Estimates for ideal, clean interfaces

Task: estimate the ML-predicted r2SCAN+rVV10 result for hexagonal carbon(0001)/hexagonal CaAgAs(10-10) (remark: this method failed a lab check: work of separation).
Answer: W_sep 0.5 J/m²